Crystal & Space group & System & Theory & Work function [eV] \\
\hline
Y3Zr24CoNi3 & Pm & (010) surface & ML-r2SCAN meta-GGA & 3.49 \\
V2Co9Ni & P4/mmm, tetragonal & (101) surface & ML-r2SCAN meta-GGA & 4.45 \\